compound  space group  case  theory  remark  result
Sm3BiO6  Ia-3  (111) surface  ML-r2SCAN+rVV10  4f levels left out  ionization energy 4.83 eV
rhombohedral lithium cobalt oxide (0001)/cubic lead sulfide (100) junction  -  -  ML-r2SCAN+rVV10  this method failed a lab check  work of separation 0.78 J/m²
barium tin rhenium oxide BaSnRe₂O₇  Pc  -  ML-r2SCAN+rVV10  -  bulk modulus 140 GPa
film of largely disordered BeMo on amorphous zirconia  -  -  ML-r2SCAN  a learned potential made the glass; this method failed a lab check  effective work function 3.89 eV